Predictions of a model fitted to DFT for real and hypothetical materials (not calculations):

lead titanate–Y$_{0.5}$Bi$_{0.5}$GaO$_3$ heterointerface, coherently strained to (001)-oriented SrTiO$_3$ | an ML model of a dielectric-dependent hybrid+SOC (remark: this method failed a lab check) | CBO (Y$_{0.5}$Bi$_{0.5}$GaO$_3$ − PbTiO$_3$) 1.66 eV
TeSe$_2$O$_6$ (Pa$\bar{3}$, No. 205), (111) slab | ML-r2SCAN+rVV10 | IP 6.25 eV
barium yttrium oxide (Cmcm, No. 63), substitutional Cl on the O site (Cl$_\text{O}$) | ML-HSE06 (remark: further charges may be stable) | charge-state transition level (+1/0) referenced to the VBM 4.46 eV
Y$_6$ScAl$_5$ (Immm, No. 71) | ML-r2SCAN | compression modulus 63 GPa
amorphous SiO$_2$/HfO$_2$ stack with an oxide layer whose cations are 50% cesium and 50% indium | ML-r2SCAN (remark: a learned potential made the glass; this method failed a lab check; the HfO2 is largely crystalline) | shift in threshold voltage -1.265 V
melt-quenched amorphous Si-Al-Ca-O-N (cation ratio Si:Al:Ca = 57:32:11, N/(N+O) = 0.5) | ML-r2SCAN with HSE06's shift (remark: a learned potential made the glass; this method failed a lab check) | estimated Tauc gap energy E$_T$ 5.06 eV
ZrNiSn$_4$ (R3m, No. 160), (01$\bar{1}$2) slab | an ML model of the study of adsorption in HSE06+D4 (starting from r2SCAN+rVV10's structures) | O adsorption energy (HSE06+D4) -0.73 eV
HfV$_4$O$_6$ (Cm, No. 8) | ML-r2SCAN+U | CBM effective mass 3.0 mₑ
melt-quenched amorphous Zr$_{0.56}$Hf$_{0.32}$Bi$_{0.12}$O$_x$ | ML-r2SCAN (remark: a learned potential made the glass) | static dielectric constant ε$_0$ 23.0
La$_2$Co$_2$Zn$_3$ (C2/m, No. 12) | ML-r2SCAN | formation energy from the elements -0.15 eV atom⁻¹
Ta4Tl10Zn5Cd4 (I4/mmm), (411) surface | ML-r2SCAN | WF 3.90 eV
Cu$_2$YSe$_2$Te (Cc, No. 9), (11$\bar{1}$) slab | ML-r2SCAN | specific surface energy 0.38 J m⁻²
ordered Zr$_{0.25}$Ti$_{0.75}$N (Pm$\bar{3}$m, No. 221) | ML-PBEsol | intrinsic resistivity at 300 K 17.8 μΩ cm
In$_{0.4375}$Ga$_{0.5625}$As$_{0.3125}$Sb$_{0.6875}$–In$_{0.5625}$Ga$_{0.4375}$As$_{0.5625}$Sb$_{0.4375}$ heterointerface, coherently strained to (001)-oriented InAs | ML-HSE06+SOC (remark: this method failed a lab check) | VBO (In$_{0.4375}$Ga$_{0.5625}$As$_{0.3125}$Sb$_{0.6875}$ − In$_{0.5625}$Ga$_{0.4375}$As$_{0.5625}$Sb$_{0.4375}$) 0.18 eV
InAs0.0625P0.9375/In0.4375Al0.125Ga0.4375As0.75Sb0.25 on In0.55Ga0.45As(001) | ML-HSE06+SOC (remark: this method failed a lab check) | VBO (InAs$_{0.0625}$P$_{0.9375}$ − In$_{0.4375}$Al$_{0.125}$Ga$_{0.4375}$As$_{0.75}$Sb$_{0.25}$) -0.63 eV
Mg$_2$AlZnCr$_3$Ga$_2$S$_{12}$ (P2$_1$/m, No. 11), Al vacancy defect (v$_\text{Al}$) | ML-HSE06 (remark: further charges may be stable) | charge-state transition level (0/-1) referenced to the VBM 0.82 eV